# A fitted model's guesses

tetragonal SrNiBi2(107) surface (I4/mmm) by ML-r2SCAN+rVV10 => surface formation energy 0.7 J m⁻²
amorphous Al-Si-O-N (cation ratio Al:Si = 65:35, N/(N+O) = 0.41) by ML-r2SCAN+rVV10 (remark: a learned potential made the glass) => Young's modulus E 179 GPa